BaYAgS₃ [C2/m, monoclinic] by ML-r2SCAN + spin-orbit coupling -> spin-splitting parameter α of the valence band 0.0000 eV Å
LiRbSiTeSeS [C2/m] by ML-r2SCAN + spin-orbit coupling -> spin-splitting parameter α of the valence band 0.0000 eV Å
Cu₂MgGeSe₃S [P-6m2, hexagonal] by ML-r2SCAN + spin-orbit coupling -> spin-splitting parameter α of the valence band 0.1853 eV Å
Na₂Li₂MoO₅ [P1, triclinic] by ML-r2SCAN + spin-orbit coupling -> spin-splitting parameter α of the valence band 0.0671 eV Å
Sr7Ca9Hg3Sb8P6 [I-4] by ML-r2SCAN + spin-orbit coupling -> spin-splitting parameter α of the valence band 0.1415 eV Å
Pr₆Pb₃Br₂F₄ [C2, monoclinic] by ML-r2SCAN + spin-orbit coupling -> spin-splitting parameter α of the valence band 0.2328 eV Å
KLaI4 [P2/m] by ML-r2SCAN + spin-orbit coupling -> spin-splitting parameter α of the valence band 0.0000 eV Å
Mn₁₂H₈CdN₂O₅ [P-1, triclinic] by ML-r2SCAN + spin-orbit coupling -> spin-splitting parameter α of the valence band 0.0000 eV Å
Ra₂SiF₈ [C2/m, monoclinic] by ML-r2SCAN + spin-orbit coupling -> spin-splitting parameter α of the valence band 0.0000 eV Å
SrCuErTe₂Se [Cmcm, orthorhombic] by ML-r2SCAN + spin-orbit coupling -> spin-splitting parameter α of the valence band 0.0000 eV Å
Rb₂CaAt₂Cl₂ [I4/mmm, tetragonal] by ML-r2SCAN + spin-orbit coupling -> spin-splitting parameter α of the valence band 0.0000 eV Å
AgTlPdCl₄ [Pmmm, orthorhombic] by ML-r2SCAN + spin-orbit coupling -> spin-splitting parameter α of the valence band 0.0000 eV Å
ZnAl₂SnSb₄ [P-42m, tetragonal] by ML-r2SCAN + spin-orbit coupling -> spin-splitting parameter α of the valence band 0.1826 eV Å
NbTeS4 [P-1] by ML-r2SCAN + spin-orbit coupling -> spin-splitting parameter α of the valence band 0.0000 eV Å
YBe₃N₃ [P6₃/mmc, hexagonal] by ML-r2SCAN + spin-orbit coupling -> spin-splitting parameter α of the valence band 0.0000 eV Å
Ba₂BiInS₅ [Cmc2₁, orthorhombic] by ML-r2SCAN + spin-orbit coupling -> spin-splitting parameter α of the valence band 0.1268 eV Å
C₁₆H₁₅FN₂Cl₄ [Pna2₁, orthorhombic] by ML-r2SCAN + spin-orbit coupling -> spin-splitting parameter α of the valence band 0.0469 eV Å
C₈H₂₀Cl₂P₂O₃Ga [P-1, triclinic] by ML-r2SCAN + spin-orbit coupling -> spin-splitting parameter α of the valence band 0.0000 eV Å
AuAsO₂ [C2, monoclinic] by ML-r2SCAN + spin-orbit coupling -> spin-splitting parameter α of the valence band 0.2148 eV Å
Sc₂PRhAuSe₄Cl₅ [P-1, triclinic] by ML-r2SCAN + spin-orbit coupling -> spin-splitting parameter α of the valence band 0.0000 eV Å
Rb₂TiSe₃ [P-1, triclinic] by ML-r2SCAN + spin-orbit coupling -> spin-splitting parameter α of the valence band 0.0000 eV Å
KNaNp3CdBr16 [Pca21] by ML-r2SCAN + spin-orbit coupling -> spin-splitting parameter α of the valence band 0.0990 eV Å
BaB2Se4 [Cccm] by ML-r2SCAN + spin-orbit coupling -> spin-splitting parameter α of the valence band 0.0000 eV Å
YBiN4 [C2/c] by ML-r2SCAN + spin-orbit coupling -> spin-splitting parameter α of the valence band 0.0000 eV Å
C₁₂H₁₀CuIAu₄ [P-1, triclinic] by ML-r2SCAN + spin-orbit coupling -> spin-splitting parameter α of the valence band 0.0000 eV Å
La₃AlVSe₇ [P6₃, hexagonal] by ML-r2SCAN + spin-orbit coupling -> spin-splitting parameter α of the valence band 0.1784 eV Å
Sr3(YO3)2 [R-3c] by ML-r2SCAN + spin-orbit coupling -> spin-splitting parameter α of the valence band 0.0000 eV Å
yttrium fluoride [Fd-3m, cubic] by ML-r2SCAN + spin-orbit coupling -> spin-splitting parameter α of the valence band 0.0000 eV Å
K₃Pb₂F₇ [I4/mmm, tetragonal] by ML-r2SCAN + spin-orbit coupling -> spin-splitting parameter α of the valence band 0.0000 eV Å
C₉H₂₁CuClN₃ [P-1, triclinic] by ML-r2SCAN + spin-orbit coupling -> spin-splitting parameter α of the valence band 0.0000 eV Å
tungsten oxytetrafluoride [Pca2₁, orthorhombic] by ML-r2SCAN + spin-orbit coupling -> spin-splitting parameter α of the valence band 0.0729 eV Å
Sr₂PoF₂ [I4/mmm, tetragonal] by ML-r2SCAN + spin-orbit coupling -> spin-splitting parameter α of the valence band 0.0000 eV Å